ML estimates for known or invented materials.

Cs3Sr2Br4Cl3 (Immm) was studied in ML-r2SCAN+rVV10, where its ρ equals 3.46 g cm⁻³.
Within ML-r2SCAN, the Pt-Mg-Sn compound Pt2Mg2Sn (P-3m1) is found to have a ρ of 10.1 g cm⁻³.